CaMg2N2(0001)/BaMoO4(001) heterojunction by ML-r²SCAN+rVV10 with HSE06 band edges → VBO (CaMg2N2 − BaMoO4) 4.16 eV
AgAlS2(103)/Si(110) heterojunction, fit 2 by ML-r²SCAN+rVV10 with HSE06 band edges → VBO (AgAlS2 − Si) -1.36 eV
rhombohedral Ga2O3(0001)/NiCl2(0001) heterojunction by ML-r²SCAN+rVV10 with HSE06 band edges → VBO (Ga2O3 − NiCl2) 1.09 eV
P63mc CdSe(11-20) on P212121 BaGeO3(001) by ML-r²SCAN+rVV10 with HSE06 band edges → VBO (CdSe − BaGeO3) 1.95 eV
hexagonal CdS(10-10)/MgBr2(0001) heterojunction, fit 2 by ML-r²SCAN+rVV10 with HSE06 band edges → VBO (CdS − MgBr2) 1.50 eV
Bi4O7(010)/AgAlTe2(101) heterojunction by ML-r²SCAN+rVV10 with HSE06 band edges → VBO (Bi4O7 − AgAlTe2) -1.04 eV
Ca3BN3(110)/ZnIn2Te4(100) heterojunction by ML-r²SCAN+rVV10 with HSE06 band edges → VBO (Ca3BN3 − ZnIn2Te4) 0.72 eV
K3Sb(10-10)/cubic CdS(110) heterojunction by ML-r²SCAN+rVV10 with HSE06 band edges → VBO (K3Sb − CdS) 2.00 eV
SrMg2Bi2(0001)/InP(100) heterojunction, fit 4 by ML-r²SCAN+rVV10 with HSE06 band edges → VBO (SrMg2Bi2 − InP) 0.88 eV
CsBr(110)/rhombohedral GeTe(11-20) heterojunction by ML-r²SCAN+rVV10 with HSE06 band edges → VBO (CsBr − GeTe) -2.01 eV
Bi2S3(100)/Cu3VSe4(110) heterojunction by ML-r²SCAN+rVV10 with HSE06 band edges → VBO (Bi2S3 − Cu3VSe4) -1.34 eV
WSe2(0001)/monoclinic HfZrO4(001) [ferroelectric hafnia (100)] heterojunction by ML-r²SCAN+rVV10 with HSE06 band edges → VBO (WSe2 − HfZrO4) 3.40 eV
C2/c CaAl4O7(100) on F-43m InP(100) by ML-r²SCAN+rVV10 with HSE06 band edges → VBO (CaAl4O7 − InP) -2.74 eV
hexagonal MoS2(0001)/IrP3(100) heterojunction by ML-r²SCAN+rVV10 with HSE06 band edges → VBO (MoS2 − IrP3) -0.76 eV
MgO(100)/CaF2(111) heterojunction by ML-r²SCAN+rVV10 with HSE06 band edges → VBO (MgO − CaF2) 3.53 eV
SrF2(111)/MgWO4(010) heterojunction by ML-r²SCAN+rVV10 with HSE06 band edges → VBO (SrF2 − MgWO4) -2.01 eV